Machine-learning estimates for possibly hypothetical materials (not calculations).

At the ML-DFT-r2SCAN level, the (110) surface of Sr2FeTeO6 (Fm-3m) shows a γ_surf of 0.96 J m-2.

At the ML-G0W0 with spin-orbit coupling level, Ag2MgSnS4 (I-4) shows a predicted band gap of 2.11 eV.

At the ML-DFT-HSE06 level, Hf₅MnRu₄ (P4/mmm) shows a predicted band gap of 0.00 eV.

At the ML-DFT-r2SCAN level, BaLuHO₂ (P2₁2₁2₁) (T = 300 K) shows a κL (isotopically pure) of 3.14 W m-1 K-1.

According to ML-DFT-r2SCAN, Au in Al at 400 K has a free energy of solute segregation to grain boundaries of -0.47 eV.

At the ML-r2SCAN+rVV10 level, CuAu (101)/Ti-terminated Ti₂AlC (0001) (remark: this method failed a lab check) shows a work of separation of 4.24 J m-2.

At the ML-r2SCAN+rVV10 level, Y₂ZnSiAs₂Se₄ (Pnma) shows an effective mass of electrons of 0.39 mₑ.

According to ML-r2SCAN+rVV10, Be₃TeSe₂ (Cc) (T = 300 K) has a κL (isotopically pure) of 58 W m-1 K-1.

At the ML-r2SCAN with HSE06 band edges level, N on Se's site in SrCuScSe3 (P21/m) (in the growth that favours it most) (remark: further charges may be stable) shows an energy of defect formation with the Fermi level at the gap centre of 2.04 eV.

At the ML-DFT-r2SCAN level, ScSi₃AsIr₄Pd (P6₃mc) shows a predicted band gap of 0.00 eV.

At the ML-r2SCAN+rVV10 with HSE06 band edges level, P-6m2 MoP(10-10) on P4/mmm Ca3BN3(110) (remark: this method failed a lab check) shows a ΦBn of 0.46 eV.

According to ML-DFT-r2SCAN, a dilute Ag solute in Se (P63/mmc) has a dissolution energy from the elemental solute of 0.24 eV.

According to ML-DFT-HSE06, O on the P site (O_P) in BaP₃ (C2/m) (remark: further charges may be stable) has a trap level Et − Ev (+1/0) of 0.42 eV.

According to ML-r2SCAN, quasi-harmonic to first order, YGeO₃ (Cc) has an αV/3 at 300 K (r2SCAN) of 5.1 ppm/K.

At the ML-DFT-HSE06 level, an Y vacancy (V_Y) in YGaO₃ (R3̄c) (remark: further charges may be stable) shows a trap level Et − Ev (+1/0) of 1.11 eV.

At the ML-r2SCAN with HSE06 band edges level, the Zr₃Co/AlN (0001) interface (remark: this method failed a lab check) shows a ΦBn of 2.74 eV.

According to ML-DFT-r2SCAN, a dilute Cr solute in Pt (Fm-3m) has a dissolution energy from the elemental solute of -1.54 eV.

At the ML-r2SCAN+rVV10 level, KMgScTe₃ (P2₁/m) shows an effective mass of a hole (m*h) of 0.63 mₑ.

At the ML-r2SCAN+rVV10 level, a Nd (0001)/hexagonal MoS₂ (0001) junction (remark: this method failed a lab check) shows a work of separation of 1.54 J m-2.

According to ML-r2SCAN+rVV10, C₂H₈AuBrN₄O₂ (C2/c) has an effective mass of electrons of 1.42 mₑ.

At the ML-DFT-r2SCAN level, Zr₃Al₃ZnNi₂Ru₂ (P4/mmm) shows a room-temperature resistivity of 32.2 micro-ohm cm.

According to ML-HSE06 + spin-orbit coupling, MgTe/Hg0.6875Zn0.3125Se0.0625Te0.9375 on MgTe(001) (remark: this method failed a lab check) has a conduction-band offset (Hg₀.₆₈₇₅Zn₀.₃₁₂₅Se₀.₀₆₂₅Te₀.₉₃₇₅ minus MgTe) of -1.58 eV.

According to ML-DFT-r2SCAN, La₃Zn₂Ge₃ (Cmcm) has an E_form of -0.76 eV per atom.

At the ML-DFT-r2SCAN level, amorphous Si₂₆.₅Ta₈.₄O₄₇.₅N₁₇.₆ (remark: a learned potential made the glass) shows a formation energy per atom (ΔEf) of -2.31 eV per atom.

According to ML-r2SCAN+rVV10, double-layer ThSe₂ (remark: this method failed a lab check) has a work of separation of 0.309 J m-2.

At the ML-r2SCAN+rVV10 level, Cr(110) on CoSi(001) (FeSi structure) (remark: this method failed a lab check) shows a work of separation of 4.06 J m-2.

At the ML-r2SCAN with HSE06's shift level, amorphous Cu51Hf28Ta21 oxide (remark: a learned potential made the glass; this method failed a lab check) shows a predicted Tauc gap energy ET of 4.11 eV.

According to ML-DFT-r2SCAN, La3Au3As4 (I-43d) has an effective mass of electrons of 0.274 mₑ.

According to ML-r2SCAN+rVV10, amorphous C64Si28H8 at 2.506 g/cm³ (remark: a learned potential made the glass) has a modulus of elasticity of 218 GPa.

At the ML-HSE06 + spin-orbit coupling level, Al0.5Ga0.5As/AlAs0.875P0.125 on Si0.03125Ge0.96875(110) (remark: this method failed a lab check) shows a valence-band offset (Al₀.₅Ga₀.₅As minus AlAs₀.₈₇₅P₀.₁₂₅) of 0.35 eV.

At the ML-HSEsol level, Ba16Ag15Sb15NH (Amm2) shows an E_form of -0.83 eV per atom.

According to ML-DFT-r2SCAN, the (101̄0) OsSiC₂ surface (P6₃mc) has a γ_surf of 1.98 J m-2.